Machine-learning estimates, not calculations

Crystal; Functional; Remark; Result
hexagonal VP(10-10)/cubic GeTe(111) interface; ML-r2SCAN+rVV10; this method failed a lab check: work of separation; ideal work of separation (W_sep) 0.81 J m-2
cubic FeNi3(100)/orthorhombic Ag2SiO3(001) interface; ML-r2SCAN+rVV10; this method failed a lab check: work of separation; ideal work of separation (W_sep) 1.9 J m-2
I-42d CuInSe2(110) on Pm-3m Ca3SnO(110); ML-r2SCAN+rVV10; -; ideal work of separation (W_sep) 1.38 J m-2
bcc Cr(100)/tetragonal NbP(001) interface; ML-r2SCAN+rVV10; -; ideal work of separation (W_sep) 3.56 J m-2
orthorhombic NiSi(001)/monoclinic NbAs2(20-1) interface; ML-r2SCAN+rVV10; -; ideal work of separation (W_sep) 2.18 J m-2
α-Co2Si(100)/orthorhombic PtSi(011) interface; ML-r2SCAN+rVV10; -; ideal work of separation (W_sep) 3.85 J m-2
P42/mnm CrO2(100) on Pm-3m LiTl(110); ML-r2SCAN+rVV10; -; ideal work of separation (W_sep) 1.85 J m-2
tetragonal Sr4As2O(001)/cubic CaSe(100) interface; ML-r2SCAN+rVV10; -; ideal work of separation (W_sep) 0.41 J m-2
3C-Ag(110)/cubic Rb2S(110) interface; ML-r2SCAN+rVV10; this method failed a lab check: work of separation; ideal work of separation (W_sep) 0.63 J m-2
B2 ThTe(111)/hexagonal Tc(0001) interface; ML-r2SCAN+rVV10; -; ideal work of separation (W_sep) 3.1 J m-2
hexagonal Mo2GaC(0001)/TiO2(101) [P42/mnm] interface; ML-r2SCAN+rVV10; this method failed a lab check: work of separation; ideal work of separation (W_sep) 2.74 J m-2
C15 PrPt2(111)/cubic Ar(100) interface; ML-r2SCAN+rVV10; this method failed a lab check: work of separation; ideal work of separation (W_sep) 0.32 J m-2
rhombohedral Bi2Te3(0001)/rhombohedral RbErS2(10-11) interface; ML-r2SCAN+rVV10; -; ideal work of separation (W_sep) 0.24 J m-2
tetragonal CaO2(001)/orthorhombic CaBr2(110) interface; ML-r2SCAN+rVV10; -; ideal work of separation (W_sep) 0.23 J m-2
body-centered cubic V(110)/hexagonal WS2(0001) interface; ML-r2SCAN+rVV10; this method failed a lab check: work of separation; ideal work of separation (W_sep) 1.72 J m-2
Fm-3m Pt(110) on Pnma IrGe(001); ML-r2SCAN+rVV10; -; ideal work of separation (W_sep) 3.45 J m-2
rhombohedral PdCoO2(01-15)/cubic NiAl(110) interface; ML-r2SCAN+rVV10; -; ideal work of separation (W_sep) 2.9 J m-2
Bi(0001) on WB(112) (α-MoB structure); ML-r2SCAN+rVV10; this method has passed no lab check, and failed one on pairs that react; separation work 1.02 J m-2
tetragonal NbAs(001)/trigonal Sc2C(01-11) interface; ML-r2SCAN+rVV10; -; ideal work of separation (W_sep) 3.04 J m-2
trigonal SiTe2(01-11)/fcc Cu(100) interface; ML-r2SCAN+rVV10; -; ideal work of separation (W_sep) 1.75 J m-2
Pt(001)/TaC(110); ML-r2SCAN+rVV10; this method has passed no lab check, and failed one on pairs that react; separation work 4.96 J m-2
P63/mmc Tc(10-10) on Fm-3m Ir2P(110); ML-r2SCAN+rVV10; -; ideal work of separation (W_sep) 4.32 J m-2
Pnma BaH2(100) on Pnma SrHfO3(101); ML-r2SCAN+rVV10; -; ideal work of separation (W_sep) 1.67 J m-2
tetragonal NbPd3(001)/cubic GaP(110) interface; ML-r2SCAN+rVV10; this method failed a lab check: work of separation; ideal work of separation (W_sep) 3 J m-2